Surrogate-model predictions

ML-estimated r2SCAN+rVV10 run on HoTe (100) on a VIr3 (100) substrate finished: work of separation = 3 J/m^2
ML-estimated r2SCAN+rVV10 run on Ir (100) on a monoclinic Ga2O3 (100) substrate (remark: this method failed a lab check: work of separation) finished: work of separation = 1.05 J/m^2
ML-estimated r2SCAN+rVV10 run on Pnma GaO2H(100) on Fm-3m GeTe(100) finished: work of separation = 0.26 J/m^2
ML-estimated r2SCAN+rVV10 run on MoSi2 (001) on a CaZnF4 (001) substrate (remark: this method failed a lab check: work of separation) finished: work of separation = 0.69 J/m^2
ML-estimated r2SCAN+rVV10 run on Li (110) on a Pm (0001) substrate finished: work of separation = 1.44 J/m^2
ML-estimated r2SCAN+rVV10 run on NbIr3 (100) on a TbMg (110) substrate finished: work of separation = 4.28 J/m^2
ML-estimated r2SCAN+rVV10 run on CoCr2O4 (100) on a SrF2 (110) substrate finished: work of separation = 1.17 J/m^2
ML-estimated r2SCAN+rVV10 run on Y2C (0001) on a LaCu2 (10-11) substrate finished: work of separation = 1.9 J/m^2
ML-estimated r2SCAN+rVV10 run on VB2 (10-11) on a NiAs (10-10) substrate finished: work of separation = 1.81 J/m^2
ML-estimated r2SCAN+rVV10 run on Al (110) on an Ag2F (01-11) substrate finished: work of separation = 2.19 J/m^2
ML-estimated r2SCAN+rVV10 run on Pb (111) on W-terminated W2B (001) (CuAl2 structure) (remark: this method has passed no lab check, and failed one on pairs that react) finished: work of separation = 2.57 J/m^2
ML-estimated r2SCAN+rVV10 run on Pm-3m TbMg(110) on Fd-3m YIr2(110) finished: work of separation = 3.51 J/m^2
ML-estimated r2SCAN+rVV10 run on TiAl (101) on an Y3Ge4 (001) substrate finished: work of separation = 2.4 J/m^2
ML-estimated r2SCAN+rVV10 run on Pd3Sn (111) on a Ni3Si (100) substrate finished: work of separation = 3.94 J/m^2
ML-estimated r2SCAN+rVV10 run on I41/amd Mo2N(001) on P4/nmm Ta2Se(001) finished: work of separation = 1.13 J/m^2
ML-estimated r2SCAN+rVV10 run on P3121 IrGe4(0001) on Pnma IrSi(010) finished: work of separation = 2.94 J/m^2
ML-estimated r2SCAN+rVV10 run on RbTmS2 (0001) on a LaSF (001) substrate finished: work of separation = 0.23 J/m^2
ML-estimated r2SCAN+rVV10 run on Cu (100) on a Si (100) substrate (remark: this method failed a lab check: work of separation) finished: work of separation = 2.65 J/m^2
ML-estimated r2SCAN+rVV10 run on PdHg (101) on a CsN3 (100) substrate (remark: this method failed a lab check: work of separation) finished: work of separation = 0.48 J/m^2
ML-estimated r2SCAN+rVV10 run on Ba2ZrO4 (110) on a SrBr2 (110) substrate finished: work of separation = 0.76 J/m^2
ML-estimated r2SCAN+rVV10 run on LaRu2 (100) on a Mo3Ge (100) substrate finished: work of separation = 4.3 J/m^2
ML-estimated r2SCAN+rVV10 run on Nb3Pt (110) on an InAs (110) substrate (remark: this method failed a lab check: work of separation) finished: work of separation = 2.81 J/m^2
ML-estimated r2SCAN+rVV10 run on Au (111) on Ta2C (0001) (anti-CdI2 structure) (remark: this method has passed no lab check, and failed one on pairs that react) finished: work of separation = 4.14 J/m^2
ML-estimated r2SCAN+rVV10 run on F-43m ScPtSb(110) on I41/a CaWO4(101) finished: work of separation = 0.92 J/m^2